Read every value below as a machine-learned estimate of what the stated method would give, not as a calculation or measurement. Some random noise has been added.

For the binding energy (positive if they attract) (between neutral defects) of Hf on Si's site next to interstitial H in diamond cubic Si (Fd-3m), surrogate hybrid DFT (HSE06) yields 1.0 eV.
The surrogate hybrid DFT (HSE06) number for the binding energy for neutral defects (isolated defects minus complex) of an Al interstitial adjacent to a Mo substitutional (Alᵢ–Mo_{C}) in diamond (carbon) is about 4.5 eV.
For Na(110) on N-terminated TaN(11-21) (ε-TaN type) with O at an areal density of 11.4 nm^-2 where the two meet (remark: this method has passed no lab check, and failed one on pairs that react), the impurity-modified work of separation at the surrogate r2SCAN+rVV10 level of theory is about 1.7 J/m2.
The short answer is that the surrogate hybrid DFT (HSE06) binding energy (positive if they attract) (between neutral defects) for Ca on Ge's site next to interstitial Fe in zinc-blende SiGe (F-43m, an ordered alloy) is 2.14 eV.
For the pairing energy for neutral pair from neutral constituents (positive if bound) of a pair made of substitutional In and a N interstitial defect (In_Si–N_i) in Si, surrogate hybrid DFT (HSE06) yields 0.5 eV.
What does surrogate DFT (r2SCAN) give for the segregation energy (negative when the best interface site is more stable than a site inside the semiconductor) of Ru at an interstitial site at the MoAl5 (relaxed from COD 1522874)/Si(111) interface (remark: an idealized interface)? about -3.23 eV.
Turning to a single N interstitial at the interface of Si(001) with an overlayer of Pb (remark: an idealized interface), the surrogate DFT (r2SCAN) segregation energy amounts to about -1.4 eV.
The table lists the surrogate DFT (r2SCAN) separation energy per unit area (after relaxation, impurity kept on the side that minimizes the energy) for Ag(001) on ζ-Fe2N-type W2C(111) with Cl at a coverage of 1/2 ML between them (remark: not checked against measurements) as about 0.43 J/m2.
With exchange and correlation described by surrogate hybrid DFT (HSE06), the association energy for neutral pair from neutral constituents (> 0 is attractive) for the Nb-Na pair ($\mathrm{Nb_{W}}$–$\mathrm{Na_{i}}$) in 2H-tungsten disulfide (P6$_{3}$/mmc, hexagonal) is 1.4 eV.
The predicted interstitial trapping energy (energy before capture minus energy after, neutral charge states throughout) for a monovacancy with three Mg substituted in its first shell in diamond-cubic germanium with Ru at an interstitial site attached, using surrogate hybrid DFT (HSE06), is 2.0 eV.
